Task: estimate the ML-RPBE result for the (114) surface of FeAu7 (I4/mmm).
Answer: adsorption energy of atomic hydrogen at the GGA-RPBE level 0.10 eV

Task: estimate the ML model of the study of adsorption in HSE06 (starting from r²SCAN's structures) result for the (10-10) hexagonal CoIr6Bi surface (P6_3/m, No. 176).
Answer: HSE06 adsorption energy of CO -2.05 eV

Task: estimate the ML-DFT (r2SCAN) result for the (0001) rhombohedral Ta12Cu12In7C12 surface (R3m, No. 160).
Answer: ΔE_ads(NH2) at the r²SCAN level -0.10 eV

Q: What does ML-RPBE give for the (111) surface of MnRh5Al6 (Cmmm)?
A: The adsorption energy of atomic hydrogen at the GGA-RPBE level is -0.38 eV.

Task: estimate the ML model of the study of adsorption in HSE06 (starting from r²SCAN's structures) result for the (001) triclinic HgPdO3 surface (P-1, No. 2).
Answer: HSE06 adsorption energy of OH 1.73 eV

Q: What does an ML model of the study of adsorption in HSE06+D4 (starting from r²SCAN's structures) give for the (401) monoclinic Y2Ni6Sb7Ru6 surface (Cm, No. 8)?
A: The energy change on hydrogen adsorption using the HSE06 hybrid functional with Grimme's D4 dispersion is -0.96 eV.

Task: estimate the ML-RPBE result for the (101) tetragonal BaGaBi2 surface (P4/nmm, No. 129).
Answer: adsorption energy of atomic oxygen at the GGA-RPBE level -0.29 eV

Task: estimate the ML model of the study of adsorption in HSE06 (starting from r²SCAN+rVV10's structures) result for the (110) surface of Mg3ZnSe4 (P-43m).
Answer: sulfur adsorption energy calculated with the HSE06 hybrid functional 0.46 eV

Task: estimate the ML-DFT (r2SCAN) result for the (101) tetragonal Ti2WGe2 surface (P4/mbm, No. 127).
Answer: meta-GGA (r2SCAN) adsorption energy for *N -2.37 eV

Task: estimate the ML model of the study of adsorption in HSE06 (starting from r²SCAN+rVV10's structures) result for the (-111) triclinic KBa2AlO4 surface (P1, No. 1).
Answer: oxygen adsorption energy calculated with the HSE06 hybrid functional 1.37 eV

Q: What does ML-RPBE give for the (10-1) triclinic Mg2Pd5Pt4 surface (P-1, No. 2)?
A: The adsorption energy of atomic sulfur at the GGA-RPBE level is -1.45 eV.

Task: estimate the ML model of the study of adsorption in HSE06 (starting from r²SCAN's structures) result for the (170) orthorhombic Ta2WAu surface (Cmmm, No. 65).
Answer: HSE06 adsorption energy of CO -2.54 eV